Machine-learning estimates, not calculations

When ZrGe2 (010) covered by TiSe (10-10) is calculated with surrogate r²SCAN+rVV10, the work of separation W_sep is 1.5 J/m².
We ran surrogate r²SCAN+rVV10 on cubic GaN (100) covered by RhSi (100) (remark: this method failed a lab check: work of separation) and found that its work of separation W_sep is 4 J/m².